ML-r²SCAN predicts that tetragonal Cu2Ir (I4/mmm, #139) has an intraband plasma frequency of 6.16 eV.
ML-HSE06 predicts that tetragonal AgTeOF3 (P4_2/n, #86) has an estimated bandgap energy of 4.46 eV.